interface of SrHf0.75Zr0.25O3 with SrTi0.25Hf0.75O3, (001) orientation, at the in-plane lattice constant of Ba0.5Sr0.5ZrO3 by an ML model of a dielectric-dependent hybrid with spin–orbit coupling (remark: this method failed a lab check) => electron barrier from the first layer into the second -1.18 eV
Ca2ZnO3 (Cmc21), N on O's site by ML-HSE06 hybrid DFT (remark: further charges may be stable) => transition level above valence band (0/-1) 2.15 eV